{"formula": "Pbcm CaNb2O4(011) on F-43m BN(110)", "xc": "ML-r2SCAN+rVV10", "remark": "this method failed a lab check", "work of separation [J/m²]": 1.3}
{"formula": "AlGaAs2(001) [zincblende (100)]/rhombohedral MoS2(0001)", "xc": "ML-r2SCAN+rVV10", "remark": "this method failed a lab check", "work of separation [J/m²]": 0.4}
{"formula": "monoclinic MoO2(10-1)/trigonal La2O3(0001)", "xc": "ML-r2SCAN+rVV10", "remark": "this method failed a lab check", "work of separation [J/m²]": 1.5}
{"formula": "Pm-3m ScPd3(100) on Pnma WO3(100)", "xc": "ML-r2SCAN+rVV10", "remark": "this method failed a lab check", "work of separation [J/m²]": 1.7}
{"formula": "RuS2(100)/AlSb(110)", "xc": "ML-r2SCAN+rVV10", "remark": "this method failed a lab check", "work of separation [J/m²]": 1.1}
{"formula": "Ge2ON2(100)/SiO2(101) (P4_12_12), coincidence cell 3", "xc": "ML-r2SCAN+rVV10", "remark": "this method failed a lab check", "work of separation [J/m²]": 3.4}
{"formula": "SrO(100)/CaGeN2(110), coincidence cell 2", "xc": "ML-r2SCAN+rVV10", "remark": "this method failed a lab check", "work of separation [J/m²]": 1.0}
{"formula": "CuS(0001)/BaSe(100)", "xc": "ML-r2SCAN+rVV10", "remark": "this method failed a lab check", "work of separation [J/m²]": 0.8}